formula; space group; functional; remark; result
LuBi3O6; R-3m; ML-r²SCAN+rVV10; -; estimated E_gap 2.32 eV
amorphous Zr0.8Be0.2O1.8 on 4H-SiC; -; ML-r²SCAN with hybrid band edges; "a learned potential made the glass; this method failed a lab check"; CBO (insulator relative to the semiconductor) 0.45 eV